PdH on top of Si(110), with interfacial Zr by ML-DFT-r2SCAN → interface energy -1.16 J/m²
AuIn2 on top of c-BN(001) by ML-DFT-r2SCAN → interface energy 4.96 J/m²